- Si(100)/BaMg2As2(0001) heterointerface: ML-r2SCAN+rVV10 with HSE06 band edges valence band lineup (film measured from the substrate) 0.57 eV
- YV5Co3 in Pmmm, (031)-oriented surface: ML-RPBE RPBE adsorption energy of O -2.61 eV
- AuPt4B4 in I4/m: ML-r2SCAN plasma frequency ω_p 4.35 eV
- amorphous Sr51Si36Y13 oxynitride with 12% N: ML-r2SCAN (remark: a learned potential made the glass) energy of formation (E_form) -3.01 eV/atom
- ordered AgAlSe0.5S1.5 in C2, silver on the aluminum site: an ML model of the study of a defect (r2SCAN, against HSE06's band edges) (remark: further charges may be stable) formation energy of the defect with the Fermi level at mid-gap, under growth conditions that favour it 1.23 eV
- Au2S3 in I4_1md: ML-r2SCAN and r2SCAN+rVV10 high-frequency dielectric constant 7.26
- rock salt-type TiC(001)–Au(111) interface: ML-r2SCAN+rVV10 (remark: this method failed a lab check) ideal work of separation (W_sep) 1.84 J m-2
- LiReF6 in R-3: ML-r2SCAN elastic shear modulus 14.5 GPa
- monolayer phosphorene on RhTe2: ML-r2SCAN+rVV10 rigid work of separation 0.34 J m-2
- Sc4GeTe3 in Cmmm: ML-PBEsol + SOC ρ(300 K) 31.0 uOhm cm
- La2Y2Mg3TeSe8 in R-3: ML-HSE06 high-frequency dielectric constant 6.30
- LiBe2Sc2AsS4 in Cmcm: ML-r2SCAN+rVV10 K_0 71 GPa
- SrPtSbS2 in Pnma, (101)-oriented surface: ML-r2SCAN+rVV10 surface energy 0.60 J m-2
- 1L-MoTe2 with an a-Hf2Sc2O7 overlayer: ML-r2SCAN with hybrid band edges (remark: a learned potential made the glass; this method failed a lab check) conduction band offset (insulator minus the semiconductor) 2.06 eV
- Sm3Pa3Se8O4 in P-1: ML-r2SCAN high-frequency dielectric constant 9.1
- In4Sb2S9 in P-3c1, aluminum interstitial: an ML model of the study of a defect (r2SCAN, against HSE06's band edges) (remark: further charges may be stable) formation energy of the defect with the Fermi level at mid-gap, under growth conditions that favour it 0.79 eV
- InAlTe3 in Cc, Te on Al's site, in the growth that favours it most: ML-r2SCAN+rVV10 with HSE06 band edges (remark: further charges may be stable) defect formation enthalpy with the Fermi energy at midgap 1.13 eV
- non-crystalline Ga-O-N (N/(N+O) = 0.61): ML-r2SCAN+rVV10 (remark: a learned potential made the glass) formation energy relative to the pure elements -1.09 eV/atom
- non-crystalline Sn–Ge–Te–Se (16 at.% Sn, 43 at.% Ge, 34 at.% Te and 7 at.% Se): ML-r2SCAN+rVV10 (remark: a learned potential made the glass) Young's modulus E 35.3 GPa
- orthorhombic perovskite-type SrSnO3(001)–CuAu(101) interface: ML-r2SCAN+rVV10 (remark: this method failed a lab check) ideal work of separation (W_sep) 1.27 J m-2
- ZnRh2Te4 in Fd-3m: ML-HSE06 predicted energy gap 0.55 eV
- a-Co–Fe–Y–Ti (51 at.% Co, 28 at.% Fe, 11 at.% Y and 10 at.% Ti): ML-r2SCAN (remark: a learned potential made the glass) formation energy relative to the pure elements 0.00 eV/atom
- ordered MnBr0.5Cl1.5 in C2/m: ML-HSE06 high-frequency dielectric constant 3.30
- Cr in Ag at 600 K: ML-r2SCAN ΔG_seg at grain boundaries -0.04 eV
- Mo2OsB2 in Pnnm, (031)-oriented surface: ML-r2SCAN surface energy 2.80 J m-2
- Mn7Ge4 in P6_3/mmc: ML-r2SCAN K_0 90 GPa
- Nb3Se2 in Pnnm: ML-r2SCAN K_0 105 GPa
- CsDyMo2O8 in P-1: ML-r2SCAN heat of formation -2.64 eV/atom
- Nd7Al6Ga2Sn in Amm2, (011)-oriented surface: ML-RPBE RPBE adsorption energy of N -1.42 eV
- a-ZrO2 covered by largely disordered MgSr: ML-r2SCAN (remark: a learned potential made the glass; this method failed a lab check) effective gate work function φ_m,eff 3.45 eV
- NbIr3 on diamond(110): ML-r2SCAN with HSE06 band edges (remark: this method failed a lab check) n-SBH 4.32 eV
- Gd2ZnS4 in Pnma: ML-GW (G0W0 from r2SCAN) predicted energy gap 3.92 eV